Approximate values from a learned model for real and hypothetical materials

We ran ML-DFT (r2SCAN) on monoclinic Y₁₂Al₂CoB₁₃C₂₆ [Cm, No. 8] and found that its unscreened free-carrier plasma energy ħω_p is 1.9 eV.

We ran ML-DFT (r2SCAN) on orthorhombic intermetallic ScRu₃In₂ [Cmmm, No. 65] and found that its unscreened free-carrier plasma energy ħω_p is 4.4 eV.

When orthorhombic intermetallic LaInMg [Imma, No. 74] is calculated with ML-DFT (r2SCAN), the unscreened free-carrier plasma energy ħω_p is 3.1 eV.

We ran ML-DFT (r2SCAN) on trigonal Pt₃AsSe₅ [P31m, No. 157] and found that its unscreened free-carrier plasma energy ħω_p is 3.0 eV.

We ran ML-DFT (r2SCAN) on tetragonal intermetallic HfMg₂Pa₄Fe [I4/mmm, No. 139] and found that its unscreened free-carrier plasma energy ħω_p is 3.0 eV.

When SnMgInTi3 [P21/m] is calculated with ML-r2SCAN+rVV10, the unscreened free-carrier plasma energy ħω_p is 2.1 eV.

We ran ML-DFT (r2SCAN) on tetragonal intermetallic Ag₅Al₄Cu [P4/mmm, No. 123] and found that its unscreened free-carrier plasma energy ħω_p is 7.2 eV.

When hexagonal intermetallic WCo₃ [P-6m2, No. 187] is calculated with ML-DFT (r2SCAN), the unscreened free-carrier plasma energy ħω_p is 4.8 eV.

When monoclinic Y₆GaP₂Se₃ [C2/m, No. 12] is calculated with ML-DFT (r2SCAN), the unscreened free-carrier plasma energy ħω_p is 3.1 eV.

When trigonal lanthanum gallium nickel germanide (La₁₈GaNi₆Ge₂) [P-31m, No. 162] is calculated with ML-r2SCAN+rVV10, the unscreened free-carrier plasma energy ħω_p is 1.9 eV.

We ran ML-DFT (r2SCAN) on cubic intermetallic LuSc₂ [Fd-3m, No. 227] and found that its unscreened free-carrier plasma energy ħω_p is 2.6 eV.

When cubic intermetallic NaPd₃Ti₄ [Pm-3n, No. 223] is calculated with ML-DFT (r2SCAN), the unscreened free-carrier plasma energy ħω_p is 3.0 eV.

We ran ML-r2SCAN+rVV10 on tetragonal intermetallic Ru₂In₃ [I4/mmm, No. 139] and found that its unscreened free-carrier plasma energy ħω_p is 3.8 eV.

When rhombohedral Y₈C₃OS₄ [R-3m, No. 166] is calculated with ML-DFT (r2SCAN), the unscreened free-carrier plasma energy ħω_p is 3.8 eV.

We ran ML-DFT (r2SCAN) on tetragonal intermetallic Nb₄ZnAl [P4/mcc, No. 124] and found that its unscreened free-carrier plasma energy ħω_p is 3.5 eV.

When Mg3Ca3Ge2 [Immm] is calculated with ML-DFT (r2SCAN), the unscreened free-carrier plasma energy ħω_p is 2.8 eV.

When tetragonal Hf₆Th₂Sc₁₉Ag₃N₂₁ [I-4m2, No. 119] is calculated with ML-DFT (r2SCAN), the unscreened free-carrier plasma energy ħω_p is 3.1 eV.

We ran ML-DFT (r2SCAN) on Sc2V2Mg3 [C2/m] and found that its unscreened free-carrier plasma energy ħω_p is 2.4 eV.

When tetragonal gallium platinum arsenide (GaPt₅As) [P4/mmm, No. 123] is calculated with ML-DFT (r2SCAN), the unscreened free-carrier plasma energy ħω_p is 2.7 eV.

When Mg2Bi3CuSi4 [P-4m2] is calculated with ML-DFT (r2SCAN), the unscreened free-carrier plasma energy ħω_p is 3.7 eV.

We ran ML-DFT (r2SCAN) on SrNi2Pb4 [Fddd] and found that its unscreened free-carrier plasma energy ħω_p is 3.4 eV.

When cubic intermetallic La₆In₆Ni₃Pd [I2₁3, No. 199] is calculated with ML-DFT (r2SCAN), the unscreened free-carrier plasma energy ħω_p is 2.1 eV.

When Ba2GaSr6 [Fm-3m] is calculated with ML-DFT (r2SCAN), the unscreened free-carrier plasma energy ħω_p is 1.8 eV.

We ran ML-DFT (r2SCAN) on hexagonal intermetallic HfRuIrZn [P-6m2, No. 187] and found that its unscreened free-carrier plasma energy ħω_p is 4.4 eV.

When hexagonal intermetallic Ba₂Y₇ [P-62m, No. 189] is calculated with ML-DFT (r2SCAN), the unscreened free-carrier plasma energy ħω_p is 1.6 eV.

We ran ML-DFT (r2SCAN) on orthorhombic intermetallic YPdPb [Pnma, No. 62] and found that its unscreened free-carrier plasma energy ħω_p is 3.6 eV.

We ran ML-DFT (r2SCAN) on Pd6Au5Al [Immm] and found that its unscreened free-carrier plasma energy ħω_p is 5.5 eV.

When orthorhombic intermetallic MoCr₂Ga [Ama2, No. 40] is calculated with ML-DFT (r2SCAN), the unscreened free-carrier plasma energy ħω_p is 2.9 eV.

We ran ML-DFT (r2SCAN) on Ga2BSb [P63/mmc] and found that its unscreened free-carrier plasma energy ħω_p is 6.4 eV.

When hexagonal intermetallic W₄Fe₃ [P6/mmm, No. 191] is calculated with ML-DFT (r2SCAN), the unscreened free-carrier plasma energy ħω_p is 3.5 eV.

When orthorhombic molybdenum iron boride (Mo₂Fe₃B₂) [Cmmm, No. 65] is calculated with ML-DFT (r2SCAN), the unscreened free-carrier plasma energy ħω_p is 4.3 eV.

When monoclinic intermetallic In₃Ga₂Zr₂ [C2/m, No. 12] is calculated with ML-DFT (r2SCAN), the unscreened free-carrier plasma energy ħω_p is 3.8 eV.